ML estimates for known or invented materials (not first-principles results):

amorphous As21La6Te73 by ML-r2SCAN+rVV10 (remark: a learned potential made the glass) => ΔEf -0.01 eV/atom
a-(SiO2)0.663(SrO)0.316(Y2O3)0.02 by ML-r2SCAN+rVV10 (remark: a learned potential made the glass) => ΔEf -3.16 eV/atom
amorphous P60Ta40 oxynitride with 22% N by ML-r2SCAN+rVV10 (remark: a learned potential made the glass) => ΔEf -2.29 eV/atom
a-W72Y16N12 (at.%) by ML-DFT (r2SCAN) (remark: a learned potential made the glass) => ΔEf 0.19 eV/atom
melt-quenched amorphous Ta0.46Zr0.33Ti0.21O2.23 by ML-r2SCAN+rVV10 (remark: a learned potential made the glass) => ΔEf -3.28 eV/atom
a-Zr65C29H6 (at.%, 2.161 g/cc) by ML-r2SCAN+rVV10 (remark: a learned potential made the glass) => ΔEf -0.34 eV/atom
amorphous Sb45Te35Se20 by ML-r2SCAN+rVV10 (remark: a learned potential made the glass) => ΔEf -0.04 eV/atom
amorphous Pd57Nb30La13 oxide by ML-r2SCAN+rVV10 (remark: a learned potential made the glass) => ΔEf -2.04 eV/atom
a-(SiO2)0.529(HfO2)0.322(Nb2O5)0.149 by ML-r2SCAN+rVV10 (remark: a learned potential made the glass) => ΔEf -3.11 eV/atom
a-(SnO2)0.895(Al2O3)0.105 by ML-r2SCAN+rVV10 (remark: a learned potential made the glass) => ΔEf -1.97 eV/atom
a-(Ga2O3)0.37(ZnO)0.63 by ML-r2SCAN+rVV10 (remark: a learned potential made the glass) => ΔEf -1.82 eV/atom
a-(HfO2)0.66(BaO)0.277(Al2O3)0.064 by ML-r2SCAN+rVV10 (remark: a learned potential made the glass) => ΔEf -3.58 eV/atom